Estimates, from a fitted model

# ML-estimated lattice parameter a [Å]; ML-estimated bulk modulus B [gigapascals]; ML-estimated energy of formation [eV/atom]
AgY3GeS7 [#173], 9.57 69 -1.64
LuGe5SiMn6 [#191], 5.223 136 -0.33
W2K3Na3O6F6 [#148], 6.289 38.0 -2.65
P2Fe3Ge3O12 [#230], 9.77 101 -1.91
CrCsH8Br2O8 [#121], 7.91 16.3 -1.07
Ni0.52Co1.48B [#140], 5.491 257 -0.28
BaSi3 [Pm-3m], 6.41 48.9 -0.31
FeSiVNi [#225], 5.956 207 -0.41
CaZr(FeO3)2 [R-3], 5.377 164 -2.66
Li0.1Ca0.9O [#225], 6.183 110 -3.22
Nd3SiPb [Pm-3m], 5.843 60 -0.75
Sn2Y2S7 [#227], 11.58 71 -1.38
La2VGaO7 [Fd-3m], 8.91 134 -3.13
Gd2InBi2 [P4/mbm], 7.51 52 -0.81
Mn0.3Sb0.7O2 [#136], 5.041 152 -1.73
SnZr3O [#221], 4.788 137 -1.52